Rough figures, taken from calculations and perturbed at random.

Checked the approximate DFT-r2SCAN top of the highest hop in which the guest moves for As migration by the vacancy mechanism in Si3N4 (P63/m, β-phase, on N's site, paired with a vacancy of N, charge +1) and got about 3.88 eV.
Turning to tetragonal CuAl₂(101) on top of rock-salt MgO(100) (remark: this method failed a lab check: a barrier's change between two metals on one substrate), the approximate r2SCAN+rVV10 with HSE06 band edges hole barrier amounts to about 3.92 eV.
Estimated migration barrier (in all three dimensions) for N migration by the interstitial mechanism in Au (Fm-3m, fcc) (approximate DFT-r2SCAN): 1.0 eV.
The approximate DFT-r2SCAN lowest energy found relative to the nearest pair (charge -2, 4.84 Å apart) for C on As's site next to Zn on Ga's site in CuAu-I ordered InGaAs2 (P-4m2, an ordered alloy) is about -0.08 eV.
The approximate DFT-HSE06 result for the binding energy (positive if they attract) (between neutral defects) of the complex formed by a magnesium atom occupying an aluminum lattice site and the oxygen vacancy in theta-aluminum(III) oxide (C2/m) is 3.23 eV.
